Estimated by a model fitted to DFT

* ScNi2(111) (Fd-3m)/TaAs(103) (I41md): surrogate r2SCAN+rVV10 work of interfacial separation 3 J m⁻²
* Pnnm PtGe2(010) on I41/amd Mo2N(100): surrogate r2SCAN+rVV10 work of interfacial separation 2.5 J m⁻²
* TiB2(0001) (P6/mmm)/CoGa(111) (Pm-3m): surrogate r2SCAN+rVV10 work of interfacial separation 5.3 J m⁻²
* Fm-3m Ca(110) on I-42d MgGeP2(101): surrogate r2SCAN+rVV10 (remark: this method failed a lab check: work of separation) work of interfacial separation 2.1 J m⁻²
* HfB2(11-20) (P6/mmm)/BaSnO3(100) (Pm-3m): surrogate r2SCAN+rVV10 (remark: this method failed a lab check: work of separation) work of interfacial separation 2.8 J m⁻²
* LuMg(111) (Pm-3m)/La2O3(0001) (P-3m1): surrogate r2SCAN+rVV10 (remark: this method failed a lab check: work of separation) work of interfacial separation 1.6 J m⁻²
* GaN(100) (F-43m)/LaP(100) (Fm-3m): surrogate r2SCAN+rVV10 work of interfacial separation 3.3 J m⁻²
* ZrSi(010) (Cmcm)/ScPt(110) (Pm-3m): surrogate r2SCAN+rVV10 work of interfacial separation 2.5 J m⁻²
* Ni3Se2(10-11) (R32)/Si(110) (Fd-3m): surrogate r2SCAN+rVV10 (remark: this method failed a lab check: work of separation) work of interfacial separation 1.5 J m⁻²
* Ir2P(111) (Fm-3m)/Li2S(110) (Fm-3m): surrogate r2SCAN+rVV10 (remark: this method failed a lab check: work of separation) work of interfacial separation 1.2 J m⁻²
* Pm-3n Nb3Ge(100) on Fm-3m KI(100): surrogate r2SCAN+rVV10 (remark: this method failed a lab check: work of separation) work of interfacial separation 0.8 J m⁻²
* HfO2(110) (Fm-3m)/Nd2O2S(0001) (P-3m1): surrogate r2SCAN+rVV10 work of interfacial separation 1.7 J m⁻²